Source of all values: a machine-learned model estimating the named method's output, not calculations or measurements. Some random noise has been added.

For Al at an interstitial site immediately neighbouring substitutional Cl on the P site in zinc-blende InP, the pair binding energy (neutral charge states, negative if unbound) at the surrogate HSE06 level of theory is 0.3 eV.
Evaluating the relaxed separation work for the Pb(001)/WSi2(110) (molybdenum disilicide structure) stack with 1.08 ML of F between the layers (remark: this method has passed no lab check, and failed one on pairs that react) with surrogate r2SCAN+rVV10 gives about 0.9 J/m².
The work of separation (relaxed separated slabs minus the joined interface, per unit area, with the impurity on its preferred side) that surrogate r2SCAN assigns to Pb(111) on YF3(111) (β-YF3 structure) with Cl impurities at 3.4e14 cm⁻² trapped beneath the film (remark: not checked against measurements) is 0.29 J/m².
Surrogate r2SCAN segregation energy per dopant atom for the HfRh3/Si(111) heterointerface hosting one Al atom in place of a host Si atom (remark: an idealized interface): -1.1 eV.
For a single Zr interstitial in the interfacial region of Sc3Si5/SiGe(110) (remark: an idealized interface), the interfacial segregation energy at the surrogate r2SCAN level of theory is about -2.6 eV.
If you need the defect-defect binding energy for hafnon, HfSiO4 containing Zr at a site normally held by Hf and substitutional P on the Si site as nearest neighbours (remark: all defects neutral), surrogate HSE06 gives 1.1 eV.
Based on surrogate r2SCAN, the interfacial work of separation for TiN(001) bonded to fluorite-type ThO2(110) with a sheet density of 6.0e14 O atoms per cm² in between (remark: not checked against measurements) is estimated at 1.1 J/m2.
With the surrogate HSE06 functional, the binding energy (neutral pair relative to its separate neutral parts, positive if bound) for one Nb atom in place of a host Al atom paired with N substituting for O at nearest-neighbour distance in Al2O3 (R-3c) works out to 6.2 eV.
Method: surrogate HSE06; property: pair binding energy (neutral charge states, negative if unbound); structure: Si (Fd-3m) containing one Sc atom in an interstitial position and a single Mo interstitial as nearest neighbours; value: 0.78 eV.
For the Ga(010)/molybdenum disilicide-type WSi2(001) interface after the addition of 13.0 Zr atoms per square nanometre (remark: not checked against measurements), the surrogate r2SCAN relaxed work of adhesion is 3.06 J/m2.
With the surrogate r2SCAN functional, the bulk-to-interface transfer energy (dopant energy at the best interface site minus that in the semiconductor) for a substitutional Zn atom where FeGe (FeSi type) meets Ge(001) (remark: an idealized interface) works out to -0.6 eV.
Within the surrogate HSE06 approximation, the pair binding strength (energy by which the neutral pair lies below its separate neutral constituents) for the nearest-neighbour configuration of Cu on the Si sublattice and one F atom in place of a host Ge atom in SiGe, ordered as zinc blende (the real alloy is random) takes the value 2.3 eV.
The entry for YVO4(100) (zircon structure) coated with Re(0001), with 5.6e14 atoms/cm² of Al at the boundary (remark: this method failed a lab check: a work of adhesion's change between two substrates) records the surrogate r2SCAN+rVV10 interfacial work of separation (both surfaces relaxed, impurity retained by the one that binds it more strongly) as 1.1 J/m².
The neutral-pair binding energy that surrogate HSE06 assigns to the nearest-neighbour configuration of W on the Al sublattice and the As_Al substitutional defect in θ-Al2O3 is about 1.5 eV.
Density functional theory with surrogate HSE06 puts the complex binding energy (sum of the two neutral formation energies minus that of the neutral pair) for F at an interstitial site and the H interstitial in adjacent positions in the Al2O3 (R-3c) lattice at about 5.33 eV.
